Values estimated by a neural network for materials that may not exist (not simulated directly):

Cs₂MoO₄ (cesium orthomolybdate) (Pnma), (100)-oriented surface by ML-r2SCAN meta-GGA → average surface stress (f_xx + f_yy)/2 (positive in tension) 0.1 N/m
InF₃ (indium trifluoride) (R3̄c), (101̄0)-oriented surface by ML-r2SCAN meta-GGA → average surface stress (f_xx + f_yy)/2 (positive in tension) 0.1 N/m
AuGe₂ (Cmce), (110)-oriented surface by ML-r2SCAN meta-GGA → average surface stress (f_xx + f_yy)/2 (positive in tension) 0.3 N/m
LaNNiTa (P4/nmm), (100)-oriented surface by ML-r2SCAN meta-GGA → average surface stress (f_xx + f_yy)/2 (positive in tension) 1.1 N/m